Estimates for ideal, clean interfaces

We ran ML-estimated r2SCAN+rVV10 on the hexagonal CdSe(10-10)/rock-salt LiI(100) interface and found that its work per unit area to separate the interface into two free surfaces is 0.32 J/m2. We ran ML-estimated r2SCAN+rVV10 on the CsCl-type YbIn(111)/body-centered tetragonal In(101) interface and found that its work per unit area to separate the interface into two free surfaces is 1.66 J/m2. We ran ML-estimated r2SCAN+rVV10 on the tetragonal NbTe4(110)/L10 NbIr(101) interface and found that its work per unit area to separate the interface into two free surfaces is 2.18 J/m2. When the cubic TmMg(110)/tetragonal SnO(001) interface is calculated with ML-estimated r2SCAN+rVV10 (remark: this method failed a lab check: work of separation), the work per unit area to separate the interface into two free surfaces is 1.29 J/m2. We ran ML-estimated r2SCAN+rVV10 on the orthorhombic IrSi(101)/bcc Ta(100) interface and found that its work per unit area to separate the interface into two free surfaces is 4.59 J/m2. We ran ML-estimated r2SCAN+rVV10 on the orthorhombic ZnGeN2(010)/cubic GaP(100) interface and found that its work per unit area to separate the interface into two free surfaces is 1.94 J/m2. We ran ML-estimated r2SCAN+rVV10 on the cubic YZn(110)/rhombohedral Fe2O3(10-11) interface (remark: this method failed a lab check: work of separation) and found that its work per unit area to separate the interface into two free surfaces is 3.43 J/m2. When the monoclinic CoGe(100)/cubic Ir(111) interface is calculated with ML-estimated r2SCAN+rVV10, the work per unit area to separate the interface into two free surfaces is 3.88 J/m2.